ML estimates for possibly hypothetical materials (not calculations).

Mg$_{14}$Sb$_{24}$Te$_{11}$Se$_{51}$ glass (at.%); ML-r2SCAN+rVV10 (remark: a learned potential made the glass); density 4.97 g/cm³
GaAsSb (Sb fraction 0.625)–GaAsSb (Sb fraction 0.125) heterointerface (substrate: AlAs$_{0.625}$Sb$_{0.375}$(001)); ML-HSE06+SOC (remark: this method failed a lab check); electron barrier from the first layer into the second -0.33 eV
2L-TaPt$_{2}$Te$_{2}$; ML-r2SCAN+rVV10 (remark: this method failed a lab check); work of separation 0.386 J/m²
MgMnV$_{7}$I$_{6}$Cl$_{12}$ (P1, no. 1); ML-r2SCAN+U+rVV10; mean electron mass 15.7 electron masses
Im-3m Li(110) on Cmc21 Cu2GeS3(100); ML-r2SCAN+rVV10 (remark: this method failed a lab check); work of separation 2.07 J/m²
P4/nmm AgLaOS(001) on Pm-3m KMnF3(100); ML-r2SCAN+rVV10 with HSE06 band edges; valence offset (film less substrate) 0.97 eV
Ta$_{2}$C(01$\bar{1}$1) with a CuAu(101) overlayer; ML-r2SCAN+rVV10 (remark: this method failed a lab check); work of separation 3.10 J/m²
GeSn (Sn fraction 0.125)–Si$_{0.875}$Ge$_{0.0625}$Sn$_{0.0625}$ heterointerface (substrate: Si$_{0.78125}$Ge$_{0.21875}$(110)); ML-HSE06+SOC (remark: this method failed a lab check); electron barrier from the first layer into the second 0.00 eV